According to ML-DFT (r2SCAN), AuZn13 [C2/m] has an optical reflectivity R at 633 nm of 78 %.